Machine-learning estimates, not calculations

surrogate HSE06 gives In at an Al site next to La substituting for Al in α-Al2O3 (remark: shallow levels aren't counted) a position of the +2/+1 level above the VBM of 0.34 eV. ML-HSE06 predicts that a N_Si substitution paired with an extra, interstitial Mn atom in silicon (remark: shallow levels aren't counted) has a transition level above valence band (+1/0) of 0.54 eV. ML-predicted HSE06 predicts that Sc on Si's site next to Si on N's site in β-Si3N4 (space group P63/m) has a fixed-charge binding energy (q = +4) of 5.84 eV. surrogate HSE06 predicts that the Co_i-Cr_i pair in 4H-SiC (space group P63mc) has a Fermi-level-dependent binding energy at the valence band's top of -1.11 eV. estimated HSE06 gives Ag on W's site next to Nb on W's site in 2H-WSe2 (remark: shallow levels aren't counted) a transition level above valence band (0/-1) of 0.43 eV. ML-predicted HSE06 gives the Li-on-Zr substitution directly beside a vacancy on the O sublattice in monoclinic ZrO2 (space group P21/c) a charge-conserving binding energy for Li_Zr(-3) + v_O(+2) → Li_Zr–v_O(-1) of 2.27 eV. ML-HSE06 predicts that a H atom at an interstitial site beside substitutional S on the O sublattice in tetragonal SrTiO3 (space group I4/mcm) (remark: shallow levels aren't counted) has a transition level for +5/+3 relative to the VBM of 1.23 eV. ML-estimated HSE06 gives the 1NN complex of one Ni atom in place of a host Ga atom with Si substituting for Ga in zinc-blende GaAs a binding energy at E_F = the conduction band's bottom of 0.26 eV. surrogate r2SCAN gives interstitially diffusing C carrying total charge -2 in bixbyite In2O3 a migration enthalpy of 1.96 eV. surrogate HSE06 gives the Li_Ge-V_Ge complex in α-quartz GeO2 (space group P3121) an energy gain upon Li_Ge(-2) + v_Ge(0) → Li_Ge–v_Ge(-2) of 2.17 eV. ML-estimated HSE06 predicts that the V_Ga-C_i complex in wurtzite GaN (space group P63mc) has a binding energy in the neutral charge state of 5.61 eV. ML-HSE06 gives Be on Al's site next to Ta on Al's site in wurtzite AlN a binding energy (positive if they attract) (Be_Al(-1) + Ta_Al(0) → Be_Al–Ta_Al(-1)) of 0.22 eV. ML-HSE06 predicts that a complex of a Sc_Hf substitution and Ta in place of one Hf atom in monoclinic HfO2 (space group P21/c) (remark: shallow levels aren't counted) has a thermodynamic +1/0 level above the valence band of 0.34 eV. ML-estimated HSE06 gives interstitial Ru atoms, q = 0 in InP (zinc-blende) an energy barrier for diffusion (excluding formation) of 0.93 eV. ML-HSE06 predicts that interstitial F next to interstitial H in BN (space group F-43m) has a binding energy when E_F lies at the valence band's top of 0.13 eV. ML-estimated HSE06 gives a C interstitial beside La replacing a Hf atom in HfZrO4 (space group Pc) (an ordered alloy) (remark: shallow levels aren't counted) a 0/-1 charge-state transition energy above the VBM of 3.2 eV.